Estimates, from a fitted model

ML-estimated compression modulus [GPa]:
Hf4Ti2Se3N6 = 158
GaB2 = 155
Gd2Ga2FeO7 = 160
Au0.82Cu0.18S2 (No. 12) = 43.0
Cd3GeO = 69
BaV2Al9 (P6/mmm) = 81
Mg1.78Fe1.22O4 = 162
La2N7 = 72
GdRuAs = 119
HfSnW2O10 = 89
Mn5C6 = 191
Lu3Ga5O12 garnet = 182
Zr8Os4N3 = 220
MgWCl6 = 18.4
Cu1.85Zn0.15O = 112
Fe0.42Ti0.8Cr1.2S4 = 68
Ca2CoReO6 = 171
Pr(KO)3 = 45.8
KMnH3C3O6 = 32.0
EuMgNi (P-62m) = 41.6
NaLiSc3SiHSe8 = 36.6
Sr0.012Ca0.108Mn2.43Al1.98Fe0.47Si3O12 = 178
Ca2Ti6IN9 = 125
MnPb2SeO6 = 59